| Formula | Symmetry | Functional | α_V/3 at room temperature (r2SCAN) [10⁻⁶/K] |
|---|---|---|---|
| Sr4Mg23 | Pm-3n | ML-r2SCAN, quasi-harmonic to first order | 19.7 |
| Tm3InS6 | Pnnm | ML-r2SCAN, quasi-harmonic to first order | 11.6 |
| LuB3Se6 | P-31c | ML-r2SCAN, quasi-harmonic to first order | 13.1 |
| V2CrMnNb | R3m | ML-r2SCAN, quasi-harmonic to first order | 8.3 |